LaMgSi2 (#141), one lanthanum and one magnesium atom with their lattice sites swapped, charge: 0 by ML-r2SCAN → energy cost of swapping two nearby atoms 2.33 eV
BaGa4Se7 (BGSe) (#7), one gallium and one selenium atom with their lattice sites swapped, charge: 0 by ML-r2SCAN → energy cost of swapping two nearby atoms 3.59 eV
GePd7 (P-43m), Ge and Pd on each other's sites, charge: 0 by ML-r2SCAN → energy cost of swapping two nearby atoms 0.88 eV
MgCdPo2 (#115), one cadmium and one magnesium atom with their lattice sites swapped, charge: 0 by ML-r2SCAN+rVV10 → energy cost of swapping two nearby atoms -0.01 eV
CaGeS2 (#31), one calcium and one germanium atom with their lattice sites swapped, charge: 0 by ML-r2SCAN → energy cost of swapping two nearby atoms 0.00 eV
Ti3In (#194), one indium and one titanium atom with their lattice sites swapped, charge: 0 by ML-r2SCAN → energy cost of swapping two nearby atoms 1.25 eV
Al5In5Au6O6 (#46), one gold and one aluminum atom with their lattice sites swapped, charge: 0 by ML-r2SCAN → energy cost of swapping two nearby atoms 3.25 eV
Sb5O7I (#190), one antimony and one iodine atom with their lattice sites swapped, charge: 0 by ML-r2SCAN → energy cost of swapping two nearby atoms 4.31 eV